Machine-learning estimates, not calculations

Within ML-estimated HSE06, B occupying one Hf site with an interstitial H atom as its nearest neighbour in monoclinic HfO2 is found to have a binding energy, neutral complex from neutral partners of 5.82 eV. The V_Si-Cl_i complex in 4H-SiC (P63mc) was studied in surrogate HSE06, where its binding energy of the neutral pair equals 5.77 eV.